Machine-learning estimates, not calculations

GaN, Te at the N position paired with F at the N position | estimated DFT-HSE06 | binding energy (positive if they attract) (between neutral defects): 1 eV
HfZrO4 [Pc], Sc on Zr's site next to Ta on Hf's site, an ordered alloy | ML-estimated DFT-HSE06 | binding energy (positive if they attract) (Sc_Zr(-1) + Ta_Hf(0) → Sc_Zr–Ta_Hf(-1)): 0.08 eV
AlN, Zn at the Al position paired with As at the N position | ML-estimated DFT-HSE06 | binding energy (positive if they attract) (As_N(+3) + Zn_Al(0) → As_N–Zn_Al(+3)): 2.44 eV
polar orthorhombic HfO2 [Pca21], Li interstitial paired with Na at the Hf position | surrogate DFT-HSE06 | binding energy (positive if they attract) (Na_Hf(0) + Li_i(+1) → Na_Hf–Li_i(+1)): 0.54 eV
CuAu-I ordered In0.5Ga0.5As [P-4m2], Sc at the Ga position paired with F at the As position, compositionally ordered alloy | surrogate DFT-HSE06 | binding energy (positive if they attract) (F_As(+2) + Sc_Ga(0) → F_As–Sc_Ga(+2)): 0.62 eV
α-Al2O3 [R-3c], P on Al's site next to S on O's site | surrogate DFT-HSE06 | binding energy (positive if they attract) (between neutral defects): 1.04 eV
orthorhombic Si2N2O [Cmc21], Fe at the Si position paired with As at the O position | ML-estimated DFT-HSE06 | binding energy (positive if they attract) (between neutral defects): 1.86 eV
cubic In2O3, Mn at the In position paired with Ga at the In position | surrogate DFT-HSE06 | binding energy (positive if they attract) (Ga_In(0) + Mn_In(0) → Ga_In–Mn_In(0)): 0.01 eV